Properties predicted by machine learning for known or invented materials (not first-principles results):

At the ML-HSE06 hybrid DFT level, BiNaS3 (Pnma) shows an estimated band gap of 1.72 eV.